Estimated by a model fitted to DFT

Calculations on the La_Al–La_Al complex in wurtzite AlN in P6_3mc, no. 186 with ML-estimated HSE06 yield a binding energy (positive if they attract) (La_Al(0) + La_Al(0) → La_Al–La_Al(0)) of -0.02 eV. With estimated HSE06, we obtain for Be on Si's site next to Nb on Si's site in alpha-quartz SiO2 in P3221 (remark: shallow levels aren't counted) a transition level above valence band (+1/0) of 1.26 eV. Calculations on migration of the titanium interstitial in 4H-SiC in P6_3mc, no. 186 (charge state 0) with estimated r2SCAN yield a migration barrier of 2.99 eV. Calculations on the Si_Hf–Hf_O complex in monoclinic HfO2 in P2_1/c, no. 14 with surrogate HSE06 yield a binding energy (positive if they attract) (Hf_O(-2) + Si_Hf(-2) → Hf_O–Si_Hf(-4)) of 1.94 eV. With surrogate r2SCAN, we obtain for migration of the selenium interstitial in tetragonal TiSrO3 in I4/mcm, no. 140 (charge state +2) a migration barrier of 1.16 eV. Calculations on migration of the cadmium interstitial in cuprite Cu2O in Pn-3m, no. 224 (charge state +2) with ML-estimated r2SCAN yield a migration barrier of 0.39 eV. Calculations on the N_Sb–N_Sb complex in cubic GaSb with ML-estimated HSE06 yield a binding energy (positive if they attract) (N_Sb(0) + N_Sb(0) + 2 e⁻ → N_Sb–N_Sb(-2)) of -0.16 eV. Calculations on the Ni_Ga–Ca_Ga complex in wurtzite GaN in P6_3mc, no. 186 with surrogate HSE06 (remark: shallow levels aren't counted) yield a transition level above valence band (+1/0) of 0.2 eV. Calculations on migration of the silver interstitial in diamond-cubic Si in Fd-3m, no. 227 (charge state 0) with surrogate r2SCAN yield a migration barrier of 0.37 eV. With surrogate HSE06, we obtain for Fe migration by the vacancy mechanism in In2O3 in Ia-3 (bixbyite, on In's site, paired with a vacancy of In, charge -2) a migration barrier of 2.1 eV. Calculations on the Se_O–Re_Ga complex in beta-Ga2O3 with estimated HSE06 (remark: shallow levels aren't counted) yield a transition level above valence band (+6/+5) of 0.46 eV. With ML-predicted HSE06, we obtain for the Sr_Zr–Mo_Zr complex in monoclinic ZrO2 (remark: shallow levels aren't counted) a transition level below conduction band (+2/0) of 4.35 eV. With surrogate HSE06, we obtain for a pair made of titanium replacing zinc and boron replacing zinc in ZnTe a binding energy (positive if they attract) (B_Zn(+1) + Ti_Zn(+2) → B_Zn–Ti_Zn(+3)) of -0.43 eV. With ML-estimated HSE06, we obtain for B on Si's site next to interstitial vanadium (V, which isn't a vacancy) in β-Si3N4 in P63/m a binding energy (positive if they attract) (B_Si(-1) + vanadium_i(+1) → B_Si–vanadium_i(0)) of 1.48 eV. With estimated HSE06, we obtain for the Cl_i–Ag_Zn complex in zinc-blende ZnS in F-43m, no. 216 a binding energy (positive if they attract) (Ag_Zn(-1) + Cl_i(-1) → Ag_Zn–Cl_i(-2)) of -0.14 eV. With ML-predicted HSE06, we obtain for N on As's site next to Si on In's site in CuAu-I ordered InGaAs2 in P-4m2 (an ordered alloy) a binding energy (positive if they attract) (N_As(0) + Si_In(+1) + 2 e⁻ → N_As–Si_In(-1)) of -0.1 eV. With ML-r2SCAN, we obtain for migration of the cobalt interstitial in θ-Al2O3 in C2/m, no. 12 (charge state +1) a migration barrier of 0.27 eV. Calculations on the Sc_i–As_Sc complex in cubic Sc2O3 in Ia-3, no. 206 with surrogate HSE06 yield a binding energy (positive if they attract) (As_Sc(-2) + Sc_i(0) → As_Sc–Sc_i(-2)) of 3.5 eV. With ML-HSE06, we obtain for migration of the chromium interstitial in ordered ferroelectric Hf0.5Zr0.5O2 in Pc, no. 7 (charge state +1) a migration barrier of 2.3 eV. Calculations on migration of the carbon interstitial in α-quartz GeO2 in P3_121, no. 152 (charge state +4) with ML-HSE06 yield a migration barrier of 1.31 eV. With surrogate HSE06, we obtain for the Ga_Sn–Be_Sn complex in alpha-SnO a binding energy (positive if they attract) (Be_Sn(0) + Ga_Sn(+1) → Be_Sn–Ga_Sn(+1)) of 0.18 eV. With ML-estimated r2SCAN, we obtain for migration of the hydrogen interstitial in zinc-blende BAs in F-43m, no. 216 (charge state -1) a migration barrier of 1.26 eV. With estimated HSE06, we obtain for the Ti_Zn–Fe_Zn complex in zincite (ZnO) a binding energy (positive if they attract) (Fermi level at the valence band's top) of -0.9 eV. With estimated HSE06, we obtain for Lu on W's site next to O on S's site in 2H-WS2 in P63/mmc a binding energy (positive if they attract) (Fermi level at mid-gap) of 0.66 eV.